Estimates, from a fitted model

For each compound: ML-estimated bulk modulus [GPa]; ML-estimated enthalpy of formation [eV/atom]; ML-estimated room-temperature thermal conductivity [W m⁻¹ K⁻¹]
RbSbI4O13, 27.3, -0.68, 0.96
ScNbAlC, 139, -0.67, 27.6
cubic Cd0.67Hg0.33Te (F-43m, No. 216), 39.8, -0.39, 1.22
Dy2Mo3O12, 61, -2.61, 2.58
KRb2Si12B3O30, 68, -3.00, 2.11
W3Si, 303, -0.13, 35.0
SbAg2VO6, 75, -1.45, 1.27
ScGaO3, 197, -3.11, 11.5